Approximate values from a learned model for known or invented materials:

(10$\bar{1}$0)-oriented La$_{3}$NiAlSe$_{7}$ surface (P6$_{3}$), from the bulk band edges
functional: ML-HSE
valence band maximum below the vacuum level: 6.00 eV

(010)-oriented Ag$_{3}$SbTe$_{4}$ surface (Pmn2$_{1}$), from the bulk band edges
functional: ML-r²SCAN
valence band maximum below the vacuum level: 5.01 eV

(10$\bar{1}$1)-oriented RaHfO$_{3}$ surface (R$\bar{3}$c), from the bulk band edges
functional: ML-HSE
valence band maximum below the vacuum level: 5.98 eV

(011)-oriented Sr$_{2}$VO$_{4}$Cl surface (Pbcm), from the bulk band edges
functional: ML-r²SCAN
valence band maximum below the vacuum level: 6.74 eV